{"compound": "R-3c ZnCO3(10-14) on Pm-3m VIr3(110), fit 2", "method": "ML-r2SCAN+rVV10", "remark": "this method failed a lab check", "work of separation [J/m²]": 1.7}
{"compound": "Cmcm Fe3Al2Si4(010) on I41md TaP(101), fit 4", "method": "ML-r2SCAN+rVV10", "remark": "this method failed a lab check", "work of separation [J/m²]": 3.3}
{"compound": "chalcopyrite AgGaTe2(110) covered by SiO2(101) [I-42d], fit 2", "method": "ML-r2SCAN+rVV10", "remark": "this method failed a lab check", "work of separation [J/m²]": 1.3}
{"compound": "trigonal MgCl2(0001) covered by monoclinic HgCdO2(11-1)", "method": "ML-r2SCAN+rVV10", "remark": "this method failed a lab check", "work of separation [J/m²]": 0.3}
{"compound": "CaCu5-type ThIr5(10-10) covered by cubic ZrC(100)", "method": "ML-r2SCAN+rVV10", "remark": "this method failed a lab check", "work of separation [J/m²]": 3.0}
{"compound": "tetragonal Cu2S(101) covered by hexagonal Dy(0001)", "method": "ML-r2SCAN+rVV10", "remark": "this method failed a lab check", "work of separation [J/m²]": 3.0}
{"compound": "I4/mmm Th2N2Te(103) on I4/mmm Na3PaF8(001)", "method": "ML-r2SCAN+rVV10", "remark": "this method failed a lab check", "work of separation [J/m²]": 0.7}
{"compound": "P63/mmc CuS(0001) on P63/mmc Hf2S(10-12)", "method": "ML-r2SCAN+rVV10", "remark": "this method failed a lab check", "work of separation [J/m²]": 4.1}
{"compound": "cubic SiGe(110) covered by cubic SrTl(111), fit 2", "method": "ML-r2SCAN+rVV10", "remark": "this method failed a lab check", "work of separation [J/m²]": 1.7}
{"compound": "cubic Lu2Ti2O7(100) covered by cubic KNiF3(110)", "method": "ML-r2SCAN+rVV10", "remark": "this method failed a lab check", "work of separation [J/m²]": 1.4}
{"compound": "cubic BP(111)B covered by rhombohedral Ba3Nb2O8(0001)", "method": "ML-r2SCAN+rVV10", "remark": "this method failed a lab check", "work of separation [J/m²]": 0.8}
{"compound": "Cmcm CaPtO3(010) on P4mm PbTiO3(100)", "method": "ML-r2SCAN+rVV10", "remark": "this method failed a lab check", "work of separation [J/m²]": 2.2}
{"compound": "cubic LiCl(100) covered by hexagonal Re(0001)", "method": "ML-r2SCAN+rVV10", "remark": "this method failed a lab check", "work of separation [J/m²]": 0.5}
{"compound": "tetragonal La2O2Te(101) covered by M'-type GdTaO4(010)", "method": "ML-r2SCAN+rVV10", "remark": "this method failed a lab check", "work of separation [J/m²]": 0.6}
{"compound": "orthorhombic RuSb2(101) covered by hexagonal PdTe(10-11)", "method": "ML-r2SCAN+rVV10", "remark": "this method failed a lab check", "work of separation [J/m²]": 1.6}
{"compound": "hexagonal TaB2(10-11) covered by trigonal TiSe2(0001), fit 2", "method": "ML-r2SCAN+rVV10", "remark": "this method failed a lab check", "work of separation [J/m²]": 0.8}